Compound  Space group  Functional  Predicted energy difference ΔE (absorption onset minus band gap) [eV]
NaP2Sr  No. 189  ML-r2SCAN+rVV10 shifted to the HSE06 gap  0.737